Properties predicted by machine learning for known or invented materials.

When amorphous silicon niobium oxynitride (Nb/(Si+Nb) = 0.2, N/(N+O) = 0.31) is calculated with ML-r²SCAN+rVV10 (remark: a learned potential made the glass), the mass density ρm is 3.10 g/cm^3.
When a-Hf₀.₄₈Ta₀.₃₈Ti₀.₀₉Al₀.₀₅O₂.₁₇ is calculated with ML-r²SCAN+rVV10 (remark: a learned potential made the glass), the mass density ρm is 8.09 g/cm^3.
We ran ML-r²SCAN+rVV10 on a-As₀.₅₂S₀.₃₂In₀.₁₆ (remark: a learned potential made the glass) and found that its mass density ρm is 4.45 g/cm^3.
When amorphous W23As13Te64 is calculated with ML-r²SCAN+rVV10 (remark: a learned potential made the glass), the mass density ρm is 6.65 g/cm^3.
When a-Ba₀.₅₁Hf₀.₄₉O₁.₄₉ is calculated with ML-r²SCAN+rVV10 (remark: a learned potential made the glass), the mass density ρm is 6.92 g/cm^3.
We ran ML-r²SCAN+rVV10 on amorphous Ge10Ta54S36 (remark: a learned potential made the glass) and found that its mass density ρm is 11.22 g/cm^3.
When a-Hf₀.₄₆Zr₀.₃₂Al₀.₁₃Ge₀.₀₉O₁.₉₄ is calculated with ML-r²SCAN+rVV10 (remark: a learned potential made the glass), the mass density ρm is 7.07 g/cm^3.
When amorphous Sb17Te83 is calculated with ML-r²SCAN+rVV10 (remark: a learned potential made the glass), the mass density ρm is 5.86 g/cm^3.